These calculated values have been blurred a little, so none is exact.

With the approximate r2SCAN+rVV10 with HSE06 band edges functional, the valence offset (film less substrate) for the Ag2GeS3(100)/AlP(110) heterojunction works out to about 0.8 eV.
The approximate r2SCAN+rVV10 with HSE06 band edges result for the valence offset (film less substrate) of F-43m HoAuSn(110) on R-3m Ba3V2O8(01-12) (remark: 4f levels left out) is about 4.6 eV.
With the approximate r2SCAN+rVV10 with HSE06 band edges functional, the valence offset (film less substrate) for the Ge(100)/BeO(10-10) heterojunction works out to 5.03 eV.
For P-3m1 La2O3(01-11) on R-3m NaInSe2(10-11), the valence offset (film less substrate) at the approximate r2SCAN+rVV10 with HSE06 band edges level of theory is -0.89 eV.
The approximate r2SCAN+rVV10 with HSE06 band edges functional places the valence offset (film less substrate) for P63mc BeO(10-10) on I4/mmm Rb2CaH4(001) at -1.63 eV.
Result for F-43m AlSb(110) on P63/mmc SrCuAs(10-10), approximate r2SCAN+rVV10 with HSE06 band edges level, valence offset (film less substrate): -1.0 eV.
Within the approximate r2SCAN+rVV10 with HSE06 band edges approximation, the valence offset (film less substrate) for the rhombohedral InSe(0001)/SrWO4(112) heterojunction takes the value 2.41 eV.
The valence offset (film less substrate) for the CaMnO3(010)/TlCl(100) heterojunction, according to approximate r2SCAN+rVV10 with HSE06 band edges, is about -0.85 eV.
With the approximate r2SCAN+rVV10 with HSE06 band edges functional, the valence offset (film less substrate) for the GaO2H(100)/YTaO4(010) heterojunction works out to about -0.87 eV.
When the CaTe(100)/YF3(010) heterojunction is treated with approximate r2SCAN+rVV10 with HSE06 band edges, the valence offset (film less substrate) is about 6.40 eV.
The approximate r2SCAN+rVV10 with HSE06 band edges number for the valence offset (film less substrate) of the GaP(111)B/rhombohedral InSe(0001) heterojunction is about -1.33 eV.
We consider the SrTiO3(110)/MgV2O6(001) heterojunction, for which the approximate r2SCAN+rVV10 with HSE06 band edges valence offset (film less substrate) is about 0.64 eV.
When the AlP(110)/MgAl2O4(110) heterojunction is treated with approximate r2SCAN+rVV10 with HSE06 band edges, the valence offset (film less substrate) is 2.94 eV.
The valence offset (film less substrate) obtained with approximate r2SCAN+rVV10 with HSE06 band edges for R-3m GeSb2Te4(0001) on F-43m InAs(111)A is about -0.8 eV.
Next is the Ba2ZrS4(001)/MgF2(110) heterojunction, where approximate r2SCAN+rVV10 with HSE06 band edges puts the valence offset (film less substrate) at 5.6 eV.
This section concerns the CdBr2(0001) [4H polytype]/HfS2(0001) heterojunction, whose valence offset (film less substrate) in approximate r2SCAN+rVV10 with HSE06 band edges is about -1.7 eV.
The approximate r2SCAN+rVV10 with HSE06 band edges data give the valence offset (film less substrate) for the SrZn2As2(0001)/hexagonal MoS2(0001) heterojunction as about 0.8 eV.
With exchange and correlation described by approximate r2SCAN+rVV10 with HSE06 band edges, the valence offset (film less substrate) for the RuSi(110)/CdTe(110) heterojunction is about 1.48 eV.
